ML-estimated average volume per atom of VAgBaO4 is 15.94 Å³ per atom at RT. ML-estimated average volume per atom of Rb0.97K0.03EuNb2O7 is 14.58 Å³ per atom at RT. ML-estimated average volume per atom of SrBe3Cr6MoO16 is 10.16 Å³ per atom at RT. ML-estimated average volume per atom of MgFeS4O7 is 14.20 Å³ per atom at RT. ML-estimated average volume per atom of Ca5SeO8 is 12.43 Å³ per atom at RT. ML-estimated average volume per atom of Na3TeO3F is 14.50 Å³ per atom at RT.